These calculated values have been blurred a little, so none is exact

Compound, Space group, Case, Method, Remark, Result
2H-tungsten(IV) selenide, "P6_3/mmc, #194", tungsten-site rhenium adjacent to selenium-site oxygen, approximate hybrid DFT (HSE06), -, transition level above valence band (+1/0) 0.61 eV
monoclinic ordered Hf0.5Zr0.5O2, "Pc, #7", "oxygen-site nitrogen adjacent to hafnium-site magnesium, an ordered alloy", approximate hybrid DFT (HSE06), the host may rearrange around Mg_Hf–N_O(0), transition level below conduction band (0/-1) 3.16 eV
alpha-aluminum(III) oxide, -, aluminum-site lanthanum adjacent to aluminum-site lanthanum, approximate hybrid DFT (HSE06), -, binding energy (positive if they attract) (La_Al(0) + La_Al(+1) → La_Al–La_Al(+1)) 0.61 eV
monoclinic hafnium(IV) oxide, -, hafnium-site silicon adjacent to oxygen-site nitrogen, approximate hybrid DFT (HSE06), -, transition level above valence band (+3/+2) 2.25 eV
rutile GeO2, P42/mnm, vacancy of Ge next to a vacancy of O, approximate hybrid DFT (HSE06), v_Ge–v_O(+2) can rearrange into a lower defect; the host may rearrange around v_Ge–v_O(+2); a lower state of v_Ge–v_O(+2) may be missing; the host may rearrange around v_Ge–v_O(+1); v_Ge–v_O can rearrange into a lower defect, transition level above valence band (+2/+1) 0.41 eV
cubic Ni (nickel), "Fm-3m, #225", "vacancy-mediated magnesium diffusion on the nickel sublattice, fcc", approximate DFT (r2SCAN), -, migration barrier (in all three dimensions) 1.19 eV
α-quartz silicon(IV) oxide, "P3_221, #154", oxygen-site sulfur adjacent to silicon-site gallium, approximate hybrid DFT (HSE06), -, binding energy (positive if they attract) (between neutral defects) 2.06 eV
hexagonal boron nitride, -, boron vacancy adjacent to nitrogen-site oxygen, approximate hybrid DFT (HSE06), v_B can rearrange into a lower defect, binding energy (positive if they attract) (between neutral defects) 6.57 eV
wurtzite aluminium nitride, "P6_3mc, #186", nitrogen vacancy adjacent to an aluminum vacancy, approximate hybrid DFT (HSE06), v_Al can rearrange into a lower defect, binding energy (positive if they attract) (v_Al(+1) + v_N(+2) → v_Al–v_N(+3)) 2.33 eV
beta-gallium sesquioxide, "C2/m, #12", gallium vacancy adjacent to oxygen-site nitrogen, approximate hybrid DFT (HSE06), N_O–v_Ga can rearrange into a lower defect; v_Ga can rearrange into a lower defect, binding energy (positive if they attract) (N_O(0) + v_Ga(-3) → N_O–v_Ga(-3)) 0.04 eV
cubic Y2O3, Ia-3, Ge on Y's site next to interstitial H, approximate hybrid DFT (HSE06), -, binding energy (positive if they attract) (Ge_Y(-1) + H_i(-1) → Ge_Y–H_i(-2)) 0.29 eV
4H-carborundum, -, oxygen in an interstitial position adjacent to carbon-site boron, approximate hybrid DFT (HSE06), -, binding energy (positive if they attract) (B_C(0) + O_i(+1) → B_C–O_i(+1)) 3.18 eV
baddeleyite (zirconium(IV) oxide), -, zirconium-site silicon adjacent to zirconium-site hafnium, approximate hybrid DFT (HSE06), some electrons of Hf_Zr–Si_Zr(-2) may be the host's own, transition level above valence band (-1/-2) 4.71 eV
zinc-blende SiGe, F-43m, "P on Ge's site next to P on Si's site, an ordered alloy", approximate hybrid DFT (HSE06), P_Ge–P_Si(+2) can rearrange into a lower defect; P_Ge–P_Si can rearrange into a lower defect, transition level above valence band (+2/+1) 0.4 eV
TiO2, P42/mnm, "La migration by the vacancy mechanism, rutile, on Ti's site, paired with a vacancy of Ti, charge -5", approximate hybrid DFT (HSE06), "The guest and the vacancy have formal charges of one sign, so they may repel, and be kept together only by the definition", migration barrier (in all three dimensions) 1.98 eV
diamond-cubic germanium, "Fd-3m, #227", oxygen in an interstitial position adjacent to a sulfur substitutional, approximate hybrid DFT (HSE06), -, binding energy (positive if they attract) (between neutral defects) 0.71 eV
tetragonal SnO (tin(II) oxide), "P4/nmm, #129", "Be_i diffusion, tetragonal, charge state +2", approximate hybrid DFT (HSE06), -, migration barrier (within the (0 0 1) plane) 0.55 eV
sinoite (disilicon dinitride oxide), -, silicon-site phosphorus adjacent to oxygen-site fluorine, approximate hybrid DFT (HSE06), -, binding energy (positive if they attract) (F_O(+1) + P_Si(+1) → F_O–P_Si(+2)) -1.16 eV
YF3, Pnma, "Cr migration by the interstitial mechanism, orthorhombic, charge +3, unpaired electrons: 3", approximate DFT (r2SCAN), "The lowest form's or the saddle's largest moves, in the smaller cell and then in HSE06, add up to over 0.8 Å, so HSE06's value is less sure", migration barrier (along [0 1 0]) 2.45 eV
diamond cubic Si, Fd-3m, Ge on Si's site next to Te on Si's site, approximate hybrid DFT (HSE06), -, binding energy (positive if they attract) (Ge_Si(0) + Te_Si(+2) → Ge_Si–Te_Si(+2)) 0.15 eV
diamond (carbon), -, phosphorus substitutional adjacent to a germanium substitutional, approximate hybrid DFT (HSE06), -, binding energy (positive if they attract) (between neutral defects) -2.39 eV
hexagonal lanthanum sesquioxide, "P-3m1, #164", oxygen interstitial adjacent to lanthanum-site silicon, approximate hybrid DFT (HSE06), -, transition level above valence band (+2/+1) 1.35 eV
cubic Y3Al5O12 (yttrium aluminium garnet), "Ia-3d, #230", "Cu_i diffusion, garnet, charge state +1", approximate DFT (r2SCAN), -, migration barrier (in all three dimensions) 0.48 eV
zinc blende ZnS, "F-43m, #216", sulfur vacancy adjacent to zinc-site silver, approximate hybrid DFT (HSE06), -, binding energy (positive if they attract) (Ag_Zn(-1) + v_S(+2) → Ag_Zn–v_S(+1)) 1.61 eV
zinc-blende GaAs, F-43m, B on Ga's site next to S on As's site, approximate hybrid DFT (HSE06), -, binding energy (positive if they attract) (B_Ga(0) + S_As(+1) → B_Ga–S_As(+1)) -0.4 eV
tungstenite (tungsten(IV) sulfide), "P6_3/mmc, #194", sulfur-site chlorine, approximate hybrid DFT (HSE06), -, transition level above valence band (+1/0) 0.82 eV
cubic NiSi2 (nickel disilicide), "Fm-3m, #225", "N_i diffusion, fluorite-type", approximate DFT (r2SCAN), "The final single points moved r2SCAN's barrier by +0.14 eV, so it depends on the k-points, or on which electronic state a run finds", migration barrier (in all three dimensions) 0.26 eV
InP, F-43m, "Hf migration by the vacancy mechanism, zinc-blende, on In's site, paired with a vacancy of In, charge -2", approximate hybrid DFT (HSE06), -, migration barrier (in all three dimensions) 1.88 eV
rhombohedral LaAlO3, R-3c, Hf on Al's site next to Mg on Al's site, approximate hybrid DFT (HSE06), -, transition level above valence band (+1/0) -0.24 eV
monoclinic InGaZnO4 (indium gallium zinc oxide), "P2/m, #10", "oxygen-site nitrogen adjacent to antisite gallium on the zinc sublattice, an ordered alloy", approximate hybrid DFT (HSE06), -, binding energy (positive if they attract) (between neutral defects) 1.71 eV
tetragonal SrTiO3 (strontium titanium trioxide), "I4/mcm, #140", "Mg_i diffusion, tetragonal, charge state +2", approximate DFT (r2SCAN), -, migration barrier (in all three dimensions) 0.26 eV
GaP, F-43m, "N migration by the vacancy mechanism, zinc-blende, on P's site, paired with a vacancy of P, charge -1", approximate DFT (r2SCAN), -, migration barrier (in all three dimensions) 2.28 eV